# Predictions of a model fitted to DFT for real and hypothetical materials (not calculations)

- RbLi2Ga2(BO3)3 (P2/c): ML-r2SCAN shifted to the HSE06 gap predicted blueshift of the absorption onset from the bandgap 0.54 eV
- BiZn2LiS4 (I-42m, No. 121): ML-r2SCAN shifted to the HSE06 gap predicted blueshift of the absorption onset from the bandgap 0.34 eV
- LiKHSiB3O8 (P21/c, No. 14): ML-r2SCAN shifted to the HSE06 gap predicted blueshift of the absorption onset from the bandgap 0.67 eV
- spinel Co2CdO4: ML-r2SCAN shifted to the HSE06 gap predicted blueshift of the absorption onset from the bandgap 0.21 eV